Estimates, from a fitted model

# ML-estimated band-gap energy [electron-volts]; ML-estimated melting temperature T_m [K]; ML-estimated static dielectric constant ε(0); ML-estimated incompressibility [GPa]; ML-estimated Debye temperature Θ_D [K]
AgPBaS₃: 3.0, 1192, 10.4, 38, 220
In₀.₃Ga₀.₇NO₀.₀₅: 2.4, 1906, 10.8, 170, 520
GeTe0.9Se0.1: 0.65, 849, 99, 37, 210
Mg2P0.83Ta0.17N3: 4.4, 1913, 10.1, 150, 710
NaLiZnSe2: 2.7, 1198, 11.4, 37, 270
V2Cu2Te2S11: 1.2, 782, 11.9, 26, 230
FeVSO₇: 2.1, 1053, 10.2, 57, 420
RbPr₀.₀₃Ho₀.₉₇S₂: 3.8, 1878, 10.6, 47, 270